The following values are all machine-learning estimates of the named functional's results, rather than calculations or measurements. Some random noise has been added.

What does surrogate HSE06 give for the defect-pair binding energy of the nearest-neighbour pair of a single B atom replacing Si and a single Pt interstitial in Si (remark: all defects neutral)? 1.3 eV.
Within the surrogate r2SCAN approximation, the work of adhesion (energy per area to part the interface into relaxed surfaces, leaving the impurity where the energy is lower) for Rh(111) in contact with OsO2(101) (rutile structure) across an interface containing 5.1 atoms of N per square nanometre (remark: not checked against measurements) takes the value 0.9 J/m².
Surrogate HSE06 predicts the binding energy for the Cr-on-Si substitution next to one Ge atom in place of a host Si atom in silicon (remark: all defects neutral) to be 0.36 eV.
Using surrogate r2SCAN, we find that the relaxed separation work (lower of the values for leaving the impurity on the film or on the substrate) for a film of Ir(001) on ruthenium diboride-type RuB2(110) with B at a dose of 4.6e14 cm^-2 at the interface (remark: not checked against measurements) is about 3.7 J/m2.
Density functional theory with surrogate HSE06 puts the attachment energy (one extra neutral interstitial joining a neutral cluster, positive if bound) for the C interstitial trapped by a complex of one vacancy and one As on adjoining lattice sites in Ge (Fd-3m) at 3.9 eV.
For the pair dissociation energy (energy needed to split the neutral pair into isolated neutral defects) of the nearest-neighbour pair of a single Li interstitial and Zr on the Si sublattice in Si, surrogate HSE06 yields 0.61 eV.
Method: surrogate r2SCAN; property: segregation energy (final minus initial energy as the dopant leaves the semiconductor interior for the best interface site); structure: a single B interstitial placed at the amorphous Y2O3-on-SiGe(001) interface (remark: an idealized interface; a learned potential made the glass); value: -1.6 eV.
